Estimates from a network trained on simulations for possibly hypothetical materials (not first-principles results):

ML-r2SCAN+rVV10 and HSE06 gives ZnGa<sub>2</sub>Te<sub>2</sub>S<sub>2</sub> (C2, #5) an optical dielectric constant of 7.04.
ML-DFT (r2SCAN) predicts that the (20-21) surface of V4AuC2Sb (P-6m2) has an E<sub>surf</sub> of 1.54 J/m2.
an ML model of the study of a defect (r2SCAN+rVV10, against HSE06's band edges) predicts that an arsenic dopant on a selenium site (AsSe) in MgCdSe<sub>2</sub> (P-4m2, #115) (remark: further charges may be stable) has a defect formation energy for a midgap Fermi level, minimized over the allowed atomic chemical potentials of 1.30 eV.
ML-r2SCAN+U gives Ca2Co3SeS2O16 (Cc) a modulus of rigidity (G) of 40.4 GPa.
an ML model of a dielectric-dependent hybrid with spin–orbit coupling gives KTa0.5Nb0.5O3/Ba0.5Pb0.5SnO3 on LaScO3(001) (remark: this method failed a lab check) a conduction band step from the first layer to the second layer of -0.07 eV.
ML-r2SCAN+rVV10 predicts that Cr(110) on YPO4(100) (zircon structure) (remark: this method failed a lab check) has a work of separation W<sub>sep</sub> of 1.10 J/m2.
ML-DFT (r2SCAN) gives Li<sub>4</sub>F<sub>3</sub>C<sub>5</sub> (Pm, #6) a room-temperature resistivity of 17.4 micro-ohm cm.
ML-DFT-PBEsol predicts that NiAu<sub>2</sub> (Fm-3m, #225) has a modulus of rigidity (G) of 31.1 GPa.
ML-DFT (r2SCAN) gives the (113) facet of Ti<sub>6</sub>Al<sub>5</sub>FeCu<sub>8</sub>Ni<sub>14</sub> (Amm2, #38) an E<sub>surf</sub> of 2.12 J/m2.
ML-r2SCAN+rVV10 with HSE06 band edges gives a film of rock-salt HoS(100) on cubic BaTe(100) (remark: this method failed a lab check; 4f levels left out) an electron barrier height of 0.00 eV.
ML-DFT (r2SCAN) gives non-crystalline silicon titanium oxynitride (Si<sub>0.68</sub>Ti<sub>0.32</sub>O<sub>1.405</sub>N<sub>0.396</sub>) (remark: a learned potential made the glass) an estimated band gap including tail states of 2.12 eV.
ML-DFT (r2SCAN) predicts that FrAl<sub>3</sub>(SeO<sub>4</sub>)<sub>2</sub>(OH)<sub>6</sub> (R-3m, #166) has a static relative permittivity of 6.44.